Cd2MnCa2SiSe3S4 in P-1, no. 2 by ML-r2SCAN, of the electrons alone, at long wavelengths → birefringence δ 0.071
CuCo3CdF9 in P63cm, no. 185 by ML-HSE06 hybrid DFT → birefringence δ 0.025
Ni5Zn3As2O14 in Pc, no. 7 by ML-HSE06, on the structure from r2SCAN+U, of the electrons alone, at long wavelengths → birefringence δ 0.245
Hf2ZnCaO6 in P42mc, no. 105 by ML-r2SCANh, of the electrons alone, at long wavelengths → birefringence δ 0.025
ZnInAsSe in Pmn21 by ML-HSE06 hybrid DFT → birefringence δ 0.064
CeHf7O16 in Fm-3m by ML-r2SCAN, of the electrons alone, at long wavelengths → birefringence δ 0.008
RuCuGd2O6 in P21/c, no. 14 by ML-HSE06, on the structure from r2SCAN+U, of the electrons alone, at long wavelengths → birefringence δ 0.111
TiTa6SrGe3O24 in P21, no. 4 by ML-HSE06 hybrid DFT → birefringence δ 0.062
Nb2Ca4O9 in I222, no. 23 by ML-r2SCANh, of the electrons alone, at long wavelengths → birefringence δ 0.047
HTaO3 in R-3c by ML-B3LYP, of the electrons alone, at long wavelengths → birefringence δ 0.070
LaCuLiO3 in R3c, no. 161 by ML-HSE06, of the electrons alone, at long wavelengths → birefringence δ 0.146
Ga2GeO5 in Pnnm, no. 58 by ML-r2SCAN meta-GGA → birefringence δ 0.028
NdN2F5 in Immm by ML-HSE06 hybrid DFT → birefringence δ 0.115
Ag2Cd2SrCsSb3 in Pnma, no. 62 by ML-r2SCAN meta-GGA → birefringence δ 0.451
Ba2AsRhO8 in Cm by ML-HSE06 hybrid DFT → birefringence δ 0.260
Na2BSO4F3 in P-1, no. 2 by ML-HSE06 hybrid DFT → birefringence δ 0.024
SrCa2GeS4 in Cm by ML-r2SCAN and HSE06 → birefringence δ 0.189
Ca3Ce3Lu6Ir2O21 in Pmmn by ML-r2SCAN, of the electrons alone, at long wavelengths → birefringence δ 0.219
AgCo2LiTe3 in P-1, no. 2 by ML-r2SCAN, of the electrons alone, at long wavelengths → birefringence δ 0.457
RbC3 in P4/mmm, no. 123 by ML-r2SCANh, of the electrons alone, at long wavelengths → birefringence δ 0.433
SnCaN2 in I-42d, no. 122 by ML-r2SCAN meta-GGA → birefringence δ 0.089
Ta3IrO9 in P6322, no. 182 by ML-r2SCANh, of the electrons alone, at long wavelengths → birefringence δ 0.093
nickel(II) pyrovanadate in P-1, no. 2 by ML-r2SCAN, of the electrons alone, at long wavelengths → birefringence δ 0.152
barium orthoplumbate in I4/mmm, no. 139 by ML-r2SCAN meta-GGA → birefringence δ 0.056
SrIn4I6 in P4/mnc by ML-HSE06 hybrid DFT → birefringence δ 0.058
MnMg2SrH8 in P-3m1, no. 164 by ML-r2SCAN meta-GGA → birefringence δ 0.042
Ca5Na2Ge4O14 in P-1, no. 2 by ML-PBEsol+U → birefringence δ 0.022
W2NiK2O8 in P-1, no. 2 by ML-r2SCAN+U and HSE06 → birefringence δ 0.084
Al2ZnGeN4 in I-42m, no. 121 by ML-r2SCAN, of the electrons alone, at long wavelengths → birefringence δ 0.017
C4H4GaF4N2NbO in Cmce, no. 64 by ML-r2SCAN and r2SCAN+rVV10 → birefringence δ 0.296
Ti2RaBaCs3B3O12 in P-1, no. 2 by ML-HSE06 hybrid DFT → birefringence δ 0.053
SbPO4 in P21/m by ML-r2SCAN meta-GGA → birefringence δ 0.155